P6/mmm NbAu2(11-20) on R-3m RbSmS2(0001); ML-r2SCAN+rVV10 with HSE06 band edges (remark: this method failed a lab check; 4f levels left out); electron barrier 2.85 eV
Sc5B4N9 (Pbcm); ML-r2SCAN meta-GGA (remark: without LO-TO splitting); top optical phonon 1463 cm⁻¹
Sr3Ca5S8 (strontium calcium sulfide) (R-3m); ML-r2SCAN+rVV10 (remark: without LO-TO splitting); top optical phonon 295 cm⁻¹
La3Zn6Hf2Si (C2/m), (001) surface; an ML model of the study of adsorption in HSE06 (starting from r2SCAN's structures); adsorption energy of O by HSE06 -2.37 eV
Zr2SnSe2 (R-3m); ML-r2SCAN+rVV10; energy of formation -1.11 eV per atom
Cr(110) on HfSiO4(100) (zircon structure); ML-r2SCAN+rVV10 (remark: this method failed a lab check); work of separation 1.45 J/m²
Ca2SiO4 (I4/mmm), interstitial As; an ML model of the study of a defect (r2SCAN, against HSE06's band edges) (remark: further charges may be stable); defect's formation energy in mid-gap, under the growth that favours it 7.87 eV
a-HfO2 with a Pt3Ca metal gate; ML-r2SCAN meta-GGA (remark: a learned potential made the glass; this method failed a lab check); effective work function 4.04 eV